Estimates for ideal, clean interfaces

{"compound": "Y(0001) on LiAlO2(100) (γ-LiAlO2 structure)", "method": "ML-r2SCAN+rVV10", "remark": "this method failed a lab check: a work of adhesion's change between two substrates", "interface separation energy [J m-2]": 0.74}
{"compound": "I-42m Cu2CdGeTe4(001) on I4/mmm Ba2SnO4(001)", "method": "ML-r2SCAN+rVV10", "work of separation per unit area [J m-2]": 0.74}